ML estimates for known or invented materials (not simulated directly):

When a NbRh3 contact on SiGe (110) is calculated with ML-r²SCAN with HSE06 band edges (remark: this method failed a lab check), the barrier height ΦBn is 0.8 eV.
We ran ML-r²SCAN with HSE06 band edges on ScGe on Si(001), with segregated Zr (remark: this method failed a lab check) and found that its barrier height ΦBn is 0.2 eV.
When an YSn3 contact on β-Ga2O3 (001) is calculated with ML-r²SCAN with HSE06 band edges (remark: this method failed a lab check), the barrier height ΦBn is 0.1 eV.
When a PdGa contact on Ge (001) is calculated with ML-r²SCAN with HSE06 band edges (remark: this method failed a lab check), the barrier height ΦBn is 0.6 eV.
When Ca5Ag3 on InP(001) is calculated with ML-r²SCAN with HSE06 band edges (remark: this method failed a lab check), the barrier height ΦBn is -0.1 eV.
We ran ML-r²SCAN with HSE06 band edges on a RhO2 contact on N-terminated diamond (001) (remark: this method failed a lab check) and found that its barrier height ΦBn is 3.4 eV.
When an ErAu2 contact on Ge (111) is calculated with ML-r²SCAN with HSE06 band edges (remark: this method failed a lab check; 4f levels left out), the barrier height ΦBn is 0.4 eV.
We ran ML-r²SCAN with HSE06 band edges on ZrIr3 on ZnTe(110) (remark: this method failed a lab check) and found that its barrier height ΦBn is 1.0 eV.